Machine-learning estimates, not calculations

| Compound | Method | Remark | Work of separation per unit area [J m-2] |
|---|---|---|---|
| Fm-3m Co2FeAl(110) on Fd-3m Ge(110) | estimated r²SCAN+rVV10 | this method failed a lab check: work of separation | 2.99 |
| Lu2Ti2O7(100)/Gd2Ti2O7(100) interface | estimated r²SCAN+rVV10 | - | 1.66 |
| CoGa3(111)/InAs(111)A interface | estimated r²SCAN+rVV10 | this method failed a lab check: work of separation | 1.68 |
| InSe(0001) (P-6m2)/Sb2TeSe2(0001) interface | estimated r²SCAN+rVV10 | - | 0.28 |